Estimated by a model fitted to DFT

Within ML-estimated hybrid DFT (HSE06), a S–La defect pair (S(O)–La(Al)) in alpha-Al2O3 in R-3c (remark: shallow levels aren't counted) is found to have a trap level E_t − E_v (2+/1+) of 2.1 eV. Si on O's site next to interstitial F in HfO2 in Pca21 was studied in ML-predicted hybrid DFT (HSE06), where its binding energy E_b for Fermi level at the host's own trapped hole's level (positive means attraction) equals 0.93 eV. Re on Mo's site next to Re on Mo's site in 2H-MoS2 in P63/mmc was studied in ML-hybrid DFT (HSE06) (remark: shallow levels aren't counted), where its trap level E_t − E_v (2+/1+) equals 0.43 eV. Diffusion of interstitial Re in diamond-cubic C (singly positive) was studied in surrogate DFT (r2SCAN), where its migration barrier equals 3.82 eV. Within ML-predicted DFT (r2SCAN), Bi migration by the interstitial mechanism in TiO2 in P42/mnm (rutile, charge +5) is found to have a migration barrier of 1.84 eV. Within ML-predicted hybrid DFT (HSE06), a Se–I defect pair (Se(O)–I(O)) in cubic Y2O3 is found to have a binding energy E_b for I(O)^2+ + Se(O)^2+ ⇌ (I(O)-Se(O))^4+ (positive means attraction) of 0.05 eV. V(Zn)-mediated Zr(Zn) diffusion in zinc blende ZnS (net charge 0) was studied in estimated DFT (r2SCAN), where its migration barrier equals 1.65 eV. Within surrogate hybrid DFT (HSE06), C on S's site next to Ti on W's site in 2H-WS2 in P63/mmc (remark: shallow levels aren't counted) is found to have a trap level E_t − E_v (1−/2−) of 0.9 eV. Within ML-estimated hybrid DFT (HSE06), Sn on Zr's site next to Ti on Zr's site in monoclinic ZrO2 in P21/c (remark: shallow levels aren't counted) is found to have a trap level E_t − E_v (2+/1+) of 0.19 eV. A W–C defect pair (W(Ga)–C(O)) in β-Ga2O3 in C2/m was studied in ML-hybrid DFT (HSE06), where its binding energy E_b for Fermi level at the host's own trapped hole's level (positive means attraction) equals -3.31 eV. Within ML-estimated hybrid DFT (HSE06), a vacancy–N defect pair (v(Ga)–N(Sb)) in GaSb is found to have a binding energy E_b for neutral pair from neutral constituents (positive means attraction) of 0.36 eV. Within ML-predicted hybrid DFT (HSE06), Si on Zn's site next to interstitial Co in zinc-blende ZnSe in F-43m (remark: shallow levels aren't counted) is found to have a trap level E_t − E_v (1+/0) of 2.31 eV. Within ML-DFT (r2SCAN), diffusion of interstitial Mn in cuprite Cu2O (doubly positive) is found to have a migration barrier of 0.44 eV. A Cr–N defect pair (Cr(i)–N(As)) in GaAs was studied in estimated hybrid DFT (HSE06) (remark: shallow levels aren't counted), where its trap depth E_c − E_t (2+/1+) equals 1.33 eV. Within estimated hybrid DFT (HSE06), B on Si's site next to C on O's site in HfSiO4 in I41/amd (remark: shallow levels aren't counted) is found to have a trap depth E_c − E_t (0/1−) of 3.23 eV. A Sr–Cl defect pair (Sr(La)–Cl(O)) in A-La2O3 was studied in estimated hybrid DFT (HSE06) (remark: shallow levels aren't counted), where its trap level E_t − E_v (1−/2−) equals 5.23 eV.